Surrogate-model predictions for possibly hypothetical materials (not simulated directly)

Task: estimate the ML-r2SCAN result for amorphous Si46La28Al26 oxide (remark: a learned potential made the glass).
Answer: static dielectric constant ε0 10

Q: What does ML-r2SCAN+rVV10 give for MgAtI (P42/nnm, #134) (remark: without LO-TO splitting)?
A: The ω_max(Γ) is 251 cm⁻¹.

Q: What does ML-r2SCAN+rVV10 give for amorphous (In2O3)0.77(SiO2)0.106(SnO2)0.071(HfO2)0.053 (remark: a learned potential made the glass)?
A: The density is 6.7 g/cm^3.

Task: estimate the ML-r2SCAN and r2SCAN+rVV10 result for Tl2Se5 (thallium selenide) (Cc, #9).
Answer: ε∞ 11

Task: estimate the ML-r2SCAN result for Rb8RaCaGa24Sb12P8 (I-43m, #217).
Answer: shear modulus G 39 GPa

Q: What does ML-r2SCAN give for Ti2InPb intermetallic (P4/mmm, #123)?
A: The ΔEf is -0.1 eV per atom.

Task: estimate the ML-r2SCAN result for Sc2BiTe (scandium bismuth telluride) (P-6m2, #187).
Answer: bulk modulus B0 64 GPa

Task: estimate the ML-r2SCAN on a learned potential's paths result for diffusion of interstitial Al in AlY3O6 (aluminum yttrium oxide) (Ia-3, #206) (ion charge: 3, path: the easiest).
Answer: migration barrier 1.3 eV

Q: What does an ML model of a dielectric-dependent hybrid + spin-orbit coupling give for the KTaO3–BaSnO3 heterointerface, strained to BaSn0.25Ti0.75O3 (001) (remark: this method failed a lab check)?
A: The electron barrier from the first layer into the second layer is -0.6 eV.

Q: What does ML-r2SCAN+rVV10 give for Mg6As2PBr3 (C2/m)?
A: The electron effective mass m* is 0.3 m_0.

Task: estimate the ML-r2SCAN with hybrid band edges result for amorphous Ge0.9La0.1O1.42N0.35 on an InAs substrate (remark: a learned potential made the glass; this method failed a lab check).
Answer: electron tunneling barrier 2.1 eV

Task: estimate the ML-r2SCAN+rVV10 with HSE06 band edges result for monolayer Bi2Se3 on Ca2N (remark: this method failed a lab check).
Answer: electron barrier height -0.7 eV

Q: What does ML-r2SCAN give for a (110)-oriented SrHgGeTe4 surface (Ama2, #40)?
A: The ionization energy is 5.5 eV.

Task: estimate the ML-r2SCAN result for the (100) surface of KAgSe2 (Pmmm).
Answer: electron work function 4.8 eV

Q: What does an ML model of a dielectric-dependent hybrid + spin-orbit coupling give for the β-(AlxGa1−x)2O3 (x = 0.625)–β-(AlxIn1−x)2O3 (x = 0.75) heterointerface, strained to β-Al0.75Ga1.25O3 (001) (remark: this method failed a lab check)?
A: The electron barrier from the first layer into the second layer is -0.4 eV.

Q: What does ML-r2SCAN+U and HSE06 give for Na2CoF4 (I4/mmm)?
A: The static dielectric constant is 10.

Task: estimate the ML-r2SCAN result for amorphous (ZnO)0.788(Ta2O5)0.133(Ga2O3)0.079 (remark: a learned potential made the glass).
Answer: static dielectric constant ε0 15

Task: estimate the ML-PBEsol result for a (30-2)-oriented Sc12Ta8Ge3C12 surface (Cm, #8).
Answer: electron work function 3.7 eV

Task: estimate the ML-r2SCAN result for amorphous SiO2/HfO2 with an oxide layer of 50% Ba and 50% V (remark: a learned potential made the glass; this method failed a lab check; the HfO2 is largely crystalline).
Answer: Vt shift -0.77 V

Q: What does ML-r2SCAN+rVV10 give for amorphous (SiO2)0.7(HfO2)0.3 (remark: a learned potential made the glass)?
A: The density is 4.0 g/cm^3.

Q: What does ML-r2SCAN give for Tc in Ti at 600 K?
A: The GB segregation free energy is -0.4 eV.

Q: What does ML-r2SCAN+rVV10 give for the FrInI4O12 bilayer (remark: this method failed a lab check)?
A: The reversible work of separation per unit interface area is 0.71 J m⁻².

Q: What does ML-r2SCAN give for ScZr9P12 (P2/m)?
A: The shear modulus G is 74 GPa.

Q: What does ML-r2SCAN+rVV10 give for amorphous Ge31Si18Se17S34 (remark: a learned potential made the glass)?
A: The modulus of elasticity in tension is 26 GPa.

Q: What does ML-r2SCAN+rVV10 with HSE06 band edges give for monolayer ZrS2 on Au(111) (remark: this method failed a lab check)?
A: The electron barrier height is 0.3 eV.

Task: estimate the ML-r2SCAN result for La2HfN3 (lanthanum hafnium nitride) (P-6m2, #187).
Answer: bulk modulus B0 156 GPa

Q: What does ML-HSE06 give for amorphous Si58Al33Y9 oxide (remark: a learned potential made the glass)?
A: The estimated bandgap energy with band tails included is 5.8 eV.

Task: estimate the ML-r2SCAN result for the (10-13) surface of CaAg2Se2 (calcium silver selenide) (P-3m1, #164).
Answer: specific surface energy 0.4 J m⁻²

Q: What does ML-r2SCAN+rVV10 give for amorphous Zr52Si48 oxynitride with 10% N (remark: a learned potential made the glass)?
A: The formation energy per atom is -3.1 eV per atom.

Task: estimate the ML-r2SCAN+U result for WO2Ca (C2/c, #15) (at a temperature of 300 K).
Answer: kL (no isotope scattering) 11 W/m-K

Q: What does ML-r2SCAN give for Sb in Cu at 650 K?
A: The GB segregation free energy is -0.7 eV.

Q: What does ML-r2SCAN+rVV10 give for the (101) surface of Sc4O (scandium oxide) (I41/amd, #141)?
A: The electron work function is 3.3 eV.